# Learned estimates of DFT results for materials that may not exist

Task: estimate the ML-r2SCAN, quasi-harmonic to first order result for Pt2IrCa3O9 [P2_12_12_1].
Answer: αV/3 at room temperature (r2SCAN) 6.9 ppm/°C

Task: estimate the ML-r2SCAN+U result for Mn4Ca5O9 [Cm].
Answer: orientation-averaged linear expansion coefficient α(300 K) 12.5 ppm/°C

Q: What does ML-r2SCAN, quasi-harmonic to first order give for Al2MgSi2O8 [Pm-3m]?
A: The αV/3 at room temperature (r2SCAN) is 1.8 ppm/°C.

Task: estimate the ML-r2SCAN, quasi-harmonic to first order result for Po3Pd [Pm-3n].
Answer: αV/3 at room temperature (r2SCAN) 14.1 ppm/°C

Task: estimate the ML-r2SCAN+rVV10, quasi-harmonic to first order result for Au4Mg3Ca3 [P3].
Answer: αV/3 at room temperature (r2SCAN) 15.7 ppm/°C

Q: What does ML-r2SCAN+rVV10, quasi-harmonic to first order give for Cu5In2SiS4 [P1]?
A: The αV/3 at room temperature (r2SCAN) is 14.9 ppm/°C.

Task: estimate the ML-r2SCAN, quasi-harmonic to first order result for In2SiNiGe2 [Cmc21].
Answer: αV/3 at room temperature (r2SCAN) 15.9 ppm/°C

Q: What does ML-r²SCAN give for VCr5Ir6 [Immm]?
A: The orientation-averaged linear expansion coefficient α(300 K) is 8.3 ppm/°C.

Q: What does ML-r2SCAN, quasi-harmonic to first order give for ReNaSiO6 [R-3]?
A: The αV/3 at room temperature (r2SCAN) is 16.9 ppm/°C.

Task: estimate the ML-r2SCAN, quasi-harmonic to first order result for LiYbZn8Si4Pt [C2].
Answer: αV/3 at room temperature (r2SCAN) 16.1 ppm/°C

Task: estimate the ML-r2SCAN+rVV10 result for Zn4TeS3 [R3m].
Answer: orientation-averaged linear expansion coefficient α(300 K) 7.9 ppm/°C

Q: What does ML-r²SCAN give for CaLa2O4 [Pnma]?
A: The orientation-averaged linear expansion coefficient α(300 K) is 12.7 ppm/°C.

Task: estimate the ML-r2SCAN, quasi-harmonic to first order result for AuSb4 [P2_1/c].
Answer: αV/3 at room temperature (r2SCAN) 13.4 ppm/°C

Task: estimate the ML-r²SCAN result for FeTiSbO6 [P42nm].
Answer: orientation-averaged linear expansion coefficient α(300 K) 5.3 ppm/°C

Q: What does ML-r2SCAN, quasi-harmonic to first order give for Ga4RuHf [Pbam]?
A: The αV/3 at room temperature (r2SCAN) is 11.0 ppm/°C.

Task: estimate the ML-r2SCAN, quasi-harmonic to first order result for V8Sc3YN12 [P-3m1].
Answer: αV/3 at room temperature (r2SCAN) 7.4 ppm/°C